Surrogate-model predictions

h-BN, nearest-neighbor pair of a lithium atom occupying a boron site and a B_N substitution; surrogate HSE06; binding energy in the neutral charge state: 3.84 eV